These calculated values have been blurred a little, so none is exact.

Approximate r2SCAN with HSE06 band edges Schottky barrier height for electrons for the Eu/GaN(0001) interface (remark: this method failed its lab check): about 0.81 eV.
Approximate HSE06 puts the energy for P-site substitution in the second InP atomic layer with respect to the main interfacial site for Se substituting for As or P at the In₀.₅Ga₀.₅As/InP(001) interface (1.43×10¹⁴ per cm²) at -0.04 eV.
The table lists the approximate HSE06 binding energy E_b (Fermi energy at mid-gap, isolated defects minus complex) for Zn on Ga's site next to a vacancy of In in InGaZnO4 (P2/m, an ordered alloy) (remark: the host may rearrange around Zn_Ga–v_In(-1); Zn_Ga–v_In can rearrange into a lower defect) as about 0.10 eV.
Next is the Si₀.₇₅Ge₀.₂₅/Si(001) interface containing Cl interstitials (1.69×10¹⁴ per cm²) (remark: the alloy is an ordered stand-in), where approximate r2SCAN puts the segregation energy from bulk Si at about 0.0 eV.
The relative energy E_rel at the nitrogen site in the 4th atomic plane of GaN (main interface site as reference) for S replacing N at the interface between AlN and the GaN(0001) substrate (2.85×10¹⁴ per cm²), according to approximate HSE06, is 0.00 eV.
The unrelaxed work of separation W_sep that approximate r2SCAN+rVV10 assigns to Nb(100)/single-layer InSe (remark: the sheet didn't stay whole) is 4.83 J m⁻².
Next is sample 18 of the Si/amorphous Ti₀.₅₀Si₀.₅₀ junction with Si replaced by C at site 12 of the film (neighbour shell of 8 Ti and 1 Si), where approximate r2SCAN (Ansatz, on VASP's structure, k points: 3) puts the Φ_Bn shift at 0.18 eV.
Within the approximate HSE06 approximation, the segregation energy from bulk Si for Sn in place of Ge or Si at the interface of Ge on Si(110) (1.59×10¹⁴ per cm²) takes the value -0.04 eV.
Approximate dielectric-dependent hybrid with spin–orbit coupling puts the conduction-band offset (β-AlIn₀.₂₅Ga₀.₇₅O₃ minus β-Al₁.₅In₀.₂₅Ga₀.₂₅O₃) for the junction between β-Al₁.₅In₀.₂₅Ga₀.₂₅O₃ and β-AlInₓGa₁₋ₓO₃ (x = 0.25) (substrate: β-Al₁.₅In₀.₂₅Ga₀.₂₅O₃(001)) at about -0.47 eV.
[approximate r2SCAN] The unrelaxed work of separation for a crystalline Nb₃ZrN₄/amorphous HfO₂ stack (remark: a learned potential made the glass) is 2.13 J m⁻².
The approximate r2SCAN number for the upper bound to the energy barrier for migration in three dimensions of diffusion of interstitial F in ordered ferroelectric HfZrO₄ (Pc, no. 7, q=-1) is about 2.6 eV.
Here the 3D migration barrier for W-vacancy-assisted migration of W-site Co in W is given by approximate r2SCAN as 1.50 eV.
Next is a defect pair of C at a substitutional site and a N interstitial defect (C_{Si}–Nᵢ) in Si, where approximate HSE06 puts the binding energy E_b (neutral pair from neutral constituents, isolated defects minus complex) at about 0.6 eV.
For a defect pair of Si-site B and O-site F (B_{Si}–F_{O}) in hafnon (HfSiO₄), the metastable (−/2−) thermodynamic transition level above the valence band edge expected from approximate r2SCAN is about 5.46 eV.
We consider a H interstitial defect (Hᵢ) in ferroelectric orthorhombic HfO₂, for which the approximate HSE06 metastable (0/−) thermodynamic transition level below the conduction band edge is 3.37 eV.
The 2D migration barrier in the (0 0 1) plane obtained with approximate HSE06 for B migration by the interstitial mechanism in WS2 (P63/mmc, bulk 2H, charge -1) is 1.89 eV.
At the approximate r2SCAN level, the grain boundary segregation energy per defect for a Σ19(116) grain boundary in Cu with S at interstitial site 1, substitutional S at the loose site and a vacancy at the tight site is -0.68 eV.
What does approximate r2SCAN (VASP, on a learned potential's structure, coarse mesh) give for the grain boundary segregation energy per defect of a Σ5(310) boundary in molybdenum modeled in a 2-fold cell with an interstitial oxygen impurity at site 1? -1.83 eV.
